Output of a DFT surrogate for materials that may not exist (not first-principles results):

With ML-r2SCAN, we obtain for Ba7Al9ZnAg2 (No. 112) an ε″ (interband, 2 eV) of 19.
With ML-r2SCAN, we obtain for AuNi4Pd3 (No. 139) an ε″ (interband, 2 eV) of 17.